A fitted model's guesses for possibly hypothetical materials.

ML-DFT-r2SCAN run on BaMg4Pd (Pmma) finished: incompressibility = 31.4 GPa
ML-DFT-r2SCAN run on Ga3RhO6 (Cm) finished: static dielectric constant ε0 = 11.1
ML-DFT-r2SCAN run on Au2PdPt3 (Cmmm) finished: ωp = 5.87 eV
ML-PBEsol+U run on NaHoP4O12 (P2_1/c) (remark: without LO-TO splitting) finished: highest phonon wavenumber at q = 0 (without LO–TO splitting) = 1320 cm^-1